Estimates for ideal, clean interfaces

1. film of monoclinic TaAs2(20-1) on cubic Ag2O(100): ML-r2SCAN+rVV10 (remark: this method failed a lab check: work of separation) work of separation 2.18 J/m²
2. film of orthorhombic Co2Si(100) on trigonal SrMg2N2(10-11): ML-r2SCAN+rVV10 (remark: this method failed a lab check: work of separation) work of separation 2.44 J/m²